Estimated by a model fitted to DFT

lead(001)/V-terminated vanadium diboride (0001) (aluminium diboride type) interface / ML-predicted r²SCAN+rVV10 (remark: this method has passed no lab check, and failed one on pairs that react) / separation work: 2.7 J/m2
orthorhombic yttrium orthoaluminate (100) covered by tetragonal copper zinc germanium sulfide (110) / ML-predicted r²SCAN+rVV10 / ideal work of separation (W_sep): 0.99 J/m2
cubic TaIr3(110) covered by cubic cobalt disilicide (110) / ML-predicted r²SCAN+rVV10 / ideal work of separation (W_sep): 5.13 J/m2
cuprite cuprous oxide (111) covered by rhombohedral Ca2Pt3O8(0001) / ML-predicted r²SCAN+rVV10 / ideal work of separation (W_sep): 0.86 J/m2
tetragonal MgAs4(100) covered by cubic ZrRh3(100) / ML-predicted r²SCAN+rVV10 (remark: this method failed a lab check: work of separation) / ideal work of separation (W_sep): 3.2 J/m2
ZrSi2-type hafnium digermanide (010) covered by CsCl-type TbZn(100) / ML-predicted r²SCAN+rVV10 / ideal work of separation (W_sep): 2.96 J/m2
tetragonal copper dialuminide (110) covered by cubic Ni3Ge(111) / ML-predicted r²SCAN+rVV10 / ideal work of separation (W_sep): 3.81 J/m2
F-43m Li2AgSb(110) on Pca21 ZrO2(100) / ML-predicted r²SCAN+rVV10 / ideal work of separation (W_sep): 0.9 J/m2